Source of all values: a machine-learned model estimating the named method's output, not calculations or measurements. Some random noise has been added.

The ML-r2SCAN data give the segregation energy for the pentatantalum trisilicide (relaxed from COD 1528331)/silicon(111) heterointerface hosting the zinc interstitial (remark: an idealized interface) as -1.4 eV.
The ML-r2SCAN number for the dopant segregation energy of interstitial hydrogen at the interface that silicon(100) forms with a-Sc<sub>0.8</sub>Y<sub>0.2</sub>O<sub>1.5</sub> (remark: an idealized interface; a learned potential made the glass) is -0.5 eV.
The ML-r2SCAN value of the bulk-to-interface transfer energy (dopant energy at the best interface site minus that in the semiconductor) for Zr<sub>5</sub>Ge<sub>3</sub> on germanium(110) with the carbon-on-Ge substitution at the interface (remark: an idealized interface) is -2.0 eV.
Question: For a substitutional gallium atom located at the germanium(100)/Hf<sub>3</sub>Rh<sub>5</sub> boundary (remark: an idealized interface), what is the segregation energy (final minus initial energy as the dopant leaves the semiconductor interior for the best interface site) in ML-r2SCAN? Answer: -0.6 eV.
If ML-r2SCAN is used for interstitial nickel at the nickel germanide/germanium(111) interface (remark: an idealized interface), the resulting interface segregation energy is -1.65 eV.
For hafnium at an interstitial site where YGe meets silicon(100) (remark: an idealized interface), we find the ML-r2SCAN dopant segregation energy (best interface site relative to the semiconductor interior, negative if the interface is preferred) to be -2.66 eV.
Estimated minimum segregation energy (interface minus semiconductor interior, at the most favourable site) for an interstitial hafnium atom at the boundary between SiGe(100) and a film of silver (remark: an idealized interface) (ML-r2SCAN): about -2.1 eV.
According to ML-r2SCAN, the interface segregation energy (referenced to the dopant inside the semiconductor, negative if the best interface site attracts it) for beryllium on a host lattice site located at the SiGe(100)/VRh<sub>3</sub> boundary (remark: an idealized interface) equals -0.8 eV.
